Estimates, from a fitted model

# ML-estimated atomic volume Ω [Å³]; ML-estimated formation enthalpy [eV per atom]; ML-estimated bulk modulus B [GPa]
CSe$_2$N$_2$Cl: 20.1, 0.34, 12.8
FNaNiO$_4$S: 11.50, -1.89, 64
V$_{0.2}$Cr$_{0.8}$F$_2$: 12.83, -2.77, 61
monoclinic CeAs$_4$BrO$_8$F$_2$ (Cc, no. 9): 16.54, -2.00, 31.7
Te$_2$H$_3$C$_2$O$_2$: 15.97, -0.31, 10.5
KHgRu$_3$N$_3$O$_3$: 14.30, -0.49, 103
InCuPd$_2$: 15.07, -0.46, 150
triclinic AgV$_3$H$_2$O$_9$ (P-1, no. 2): 11.60, -1.87, 54
CsLiGd$_2$W$_4$O$_{16}$: 13.45, -2.69, 102
Ba4Nd4Mg3PtO15: 14.69, -3.10, 126
Na$_3$FeP$_3$NO$_9$: 12.53, -2.23, 57
BiH$_3$: 16.32, 0.28, 13.4
KSb$_3$CuO$_9$: 13.19, -1.58, 102
Ru2PrClO9: 14.51, -1.38, 65
ZnAg$_2$H$_{12}$C$_8$N$_{16}$: 10.97, 0.08, 19.6
Sr$_2$LiCu$_3$S$_6$: 19.39, -1.11, 55
LiAgC$_2$N$_2$: 16.72, 0.08, 20.7
RbInSeBr$_2$O$_3$: 24.6, -1.42, 17.3
tetragonal In$_2$PN (P-4m2, no. 115): 19.95, -0.15, 90
BaV2Zn3Li2O10: 12.37, -2.39, 79
SrBaSm$_5$H$_2$PO$_{10}$: 14.79, -3.13, 102
Zr$_5$GeB$_2$: 17.31, -0.76, 136
Ga$_3$O$_{3.88}$S$_{0.12}$: 11.67, -2.20, 157
Mn$_{0.2}$Fe$_2$Co$_{0.8}$O$_4$: 10.54, -1.66, 178
KLi$_7$Ge$_8$: 20.8, -0.27, 29.7
RbMnCl$_2$OF$_4$: 18.80, -1.89, 16.0
Na2SrV2H16S6O8: 12.40, -1.14, 23.6
EuTl$_2$GeS$_4$: 26.2, -0.99, 30.3
LiGa(SiSe$_3$)$_2$: 24.2, -0.79, 32.8
Ca$_2$Si$_9$Ni$_3$: 15.83, -0.41, 110
Sc$_2$Ir$_5$GeB$_2$: 13.26, -0.81, 269
CuAl$_{0.68}$Cr$_{0.32}$O$_2$: 10.49, -2.16, 174